Output of a DFT surrogate for possibly hypothetical materials.

When the (11-23) surface of Nb6O (#164) is calculated with ML-r2SCAN, the work function φ is 4.12 eV. We ran ML-r2SCAN+rVV10 on Fm-3m MgO(100) on I4/mmm XeF2(101) (remark: this method failed a lab check) and found that its work of separation (WoS) is 0.33 J m⁻². We ran ML-r2SCAN on diamond(001) with a TaPt2 overlayer and found that its interfacial energy γ is 4.44 J m⁻². We ran ML-r2SCAN on VFeO4 (#109) (remark: without LO-TO splitting) and found that its highest phonon wavenumber at q = 0 (without LO–TO splitting) is 804 1/cm. When Y7MgPd40Sn8 (#139) is calculated with ML-r2SCAN, the shear modulus is 50 GPa. When the KTa0.5Sb0.5O3/Y0.5Bi0.5ScO3 heterojunction grown on Ba0.5Pb0.5Sn0.5Ti0.5O3(001) is calculated with an ML model of a dielectric-dependent hybrid + SOC (remark: this method failed a lab check), the conduction-band offset (Y0.5Bi0.5ScO3 minus KTa0.5Sb0.5O3) is 0.46 eV. When a neutral vacant P site (VP) in AgPS2 (#15) (P-rich growth conditions) is calculated with ML-r2SCAN, the defect formation enthalpy ΔH_f is 1.65 eV. We ran ML-r2SCAN on Tm4Ti3O12 (R-3) (remark: without LO-TO splitting) and found that its highest phonon wavenumber at q = 0 (without LO–TO splitting) is 773 1/cm.